Estimates from a network trained on simulations for materials that may not exist.

[ML-r²SCAN+rVV10] Sr₃AsP in Cmmm: energy separation between the two lowest conduction bands = 0.64 eV
[ML-r²SCAN with HSE06 band edges] Sr2Ge3O8 in C2/m, Sc on Ge's site (remark: further charges may be stable): acceptor level (0/1−) below E_c = 3.54 eV
[ML-r²SCAN+U shifted to the HSE06 gap] NiInF6 in R-3: optical absorption edge at 10 μm⁻¹ (direct transitions only) = 3.63 eV
[ML-r²SCAN+rVV10] Mg2AsP3Se12 in R3: predicted minimum direct band gap = 1.64 eV
[ML-r2SCAN meta-GGA] Ni3Ta2 in I4/mmm: bulk modulus divided by modulus of rigidity = 3.08
[ML-r2SCAN meta-GGA] La₂Ir₃PdSi₄ in P-4m2: interband ε_2 at 3 eV = 9.6
[ML-r2SCAN meta-GGA] Zr₂Mg₃Sn in Fmmm: interband ε_2 at 1.25 eV = 25.5
[ML-r2SCAN meta-GGA] ScIr₆Cu in Fm-3m: R at λ = 650 nm = 74.1 %
[ML-r2SCAN meta-GGA] La₂CuRhO₆ in P2₁/c: interband ε_2 at 1.5 eV = 5.01
[ML-r²SCAN shifted to the HSE06 gap] SrTiAg₂O₅ in Pc: predicted excess of the optical onset over the energy gap = 0.100 eV
[ML-r2SCAN meta-GGA] Li3TeS3Br in R3m: energy separation between the two lowest conduction bands = 0.63 eV
[ML-r2SCAN meta-GGA] Mg8PtSn2 in Immm: cell volume per atom = 21.5 A^3/atom